Surrogate-model predictions

According to surrogate DFT-HSE06, a complex of interstitial vanadium and interstitial iron in carbon (C) (Fd$\bar{3}$m) has a binding energy E$_b$ (($\mathrm{Fe_{i}}$-$\mathrm{vanadium_{i}}$)$^{0}$ formed from $\mathrm{Fe_{i}}^{0}$ + $\mathrm{vanadium_{i}}^{0}$, isolated defects minus complex) of 2.81 eV.
At the ML-predicted DFT-HSE06 level, the ($\mathrm{Co_{i}}$ + $\mathrm{P_{Si}}$) complex in diamond cubic silicon shows a binding energy E$_b$ (($\mathrm{P_{Si}}$-$\mathrm{Co_{i}}$)$^{0}$ formed from $\mathrm{P_{Si}}^{+}$ + $\mathrm{Co_{i}}^{0}$ + e⁻, isolated defects minus complex) of 0.24 eV.
At the ML-estimated DFT-HSE06 level, the ($\mathrm{Cr_{i}}$ + $\mathrm{Ga_{Zr}}$) complex in monoclinic zirconia (P2$_1$/c) shows a binding energy E$_b$ (($\mathrm{Ga_{Zr}}$-$\mathrm{Cr_{i}}$)$^{2-}$ formed from $\mathrm{Ga_{Zr}}^{-}$ + $\mathrm{Cr_{i}}^{-}$, isolated defects minus complex) of 0.63 eV.
At the ML-predicted DFT-HSE06 level, the ($\mathrm{S_{As}}$ + $\mathrm{P_{Ga}}$) complex in zincblende gallium arsenide (F$\bar{4}$3m) shows a binding energy E$_b$ (($\mathrm{P_{Ga}}$-$\mathrm{S_{As}}$)$^{+}$ formed from $\mathrm{P_{Ga}}^{0}$ + $\mathrm{S_{As}}^{+}$, isolated defects minus complex) of 0.84 eV.
According to ML-predicted DFT-HSE06, the ($\mathrm{Cu_{i}}$ + $\mathrm{O_{Al}}$) complex in theta-alumina has a binding energy E$_b$ (($\mathrm{O_{Al}}$-$\mathrm{Cu_{i}}$)$^{2+}$ formed from $\mathrm{O_{Al}}^{+}$ + $\mathrm{Cu_{i}}^{+}$, isolated defects minus complex) of 0.99 eV.
At the ML-estimated DFT-HSE06 level, the ($\mathrm{Y_{Hf}}$ + $\mathrm{Na_{Hf}}$) complex in ferroelectric orthorhombic hafnium oxide shows a binding energy E$_b$ (($\mathrm{Na_{Hf}}$-$\mathrm{Y_{Hf}}$)$^{4-}$ formed from $\mathrm{Na_{Hf}}^{3-}$ + $\mathrm{Y_{Hf}}^{-}$, isolated defects minus complex) of -0.42 eV.
At the estimated DFT-HSE06 level, the ($\mathrm{Be_{i}}$ + $\mathrm{Si_{Ga}}$) complex in wurtzite gallium nitride (P6$_3$mc) shows a binding energy E$_b$ (($\mathrm{Si_{Ga}}$-$\mathrm{Be_{i}}$)$^{+}$ formed from $\mathrm{Si_{Ga}}^{+}$ + $\mathrm{Be_{i}}^{2+}$ + 2 e⁻, isolated defects minus complex) of -0.2 eV.
At the estimated DFT-HSE06 level, the ($\mathrm{Ti_{Y}}$ + $\mathrm{K_{Y}}$) complex in bixbyite yttrium oxide shows a binding energy E$_b$ (($\mathrm{K_{Y}}$-$\mathrm{Ti_{Y}}$)$^{3-}$ formed from $\mathrm{K_{Y}}^{2-}$ + $\mathrm{Ti_{Y}}^{-}$, isolated defects minus complex) of -0.22 eV.
At the surrogate DFT-HSE06 level, the ($\mathrm{O_{i}}$ + $\mathrm{Ge_{In}}$) complex in IGZO (InGaZnO$_4$) (P2/m) (modeled as an ordered alloy) shows a binding energy E$_b$ (($\mathrm{Ge_{In}}$-$\mathrm{O_{i}}$)$^{-}$ formed from $\mathrm{Ge_{In}}^{+}$ + $\mathrm{O_{i}}^{2-}$, isolated defects minus complex) of 0.85 eV.
According to ML-estimated DFT-HSE06, P on Ga's site next to Zn on Ga's site in β-Ga2O3 (C2/m) has a binding energy E$_b$ (neutral defects, isolated defects minus complex) of 3.25 eV.
At the ML-predicted DFT-HSE06 level, a vacancy of Al next to interstitial N in wurtzite AlN (P63mc) shows a binding energy E$_b$ (($\mathrm{V_{Al}}$-$\mathrm{N_{i}}$)$^{3-}$ formed from $\mathrm{V_{Al}}^{2-}$ + $\mathrm{N_{i}}^{-}$, isolated defects minus complex) of 1.26 eV.
According to surrogate DFT-HSE06, the ($\mathrm{Li_{i}}$ + $\mathrm{La_{Zn}}$) complex in zincblende zinc sulfide (F$\bar{4}$3m) has a binding energy E$_b$ (Fermi level at the conduction band minimum, isolated defects minus complex) of 0.88 eV.
According to surrogate DFT-HSE06, the ($\mathrm{Ni_{i}}$ + $\mathrm{Fe_{C}}$) complex in 4H-silicon carbide has a binding energy E$_b$ (Fermi level at the valence band maximum, isolated defects minus complex) of -0.2 eV.
According to estimated DFT-HSE06, the ($\mathrm{F_{i}}$ + $\mathrm{Ta_{In}}$) complex in bixbyite indium oxide (Ia$\bar{3}$) has a binding energy E$_b$ (($\mathrm{Ta_{In}}$-$\mathrm{F_{i}}$)$^{2+}$ formed from $\mathrm{Ta_{In}}^{2+}$ + $\mathrm{F_{i}}^{0}$, isolated defects minus complex) of 0.31 eV.
At the ML-DFT-HSE06 level, the ($\mathrm{Re_{Zn}}$ + $\mathrm{In_{Zn}}$) complex in B4 zinc oxide shows a binding energy E$_b$ (neutral defects, isolated defects minus complex) of -0.42 eV.
According to ML-DFT-HSE06, Zn on Ge's site next to Zr on Ge's site in α-quartz GeO2 (P3121) has a binding energy E$_b$ (neutral defects, isolated defects minus complex) of 0.67 eV.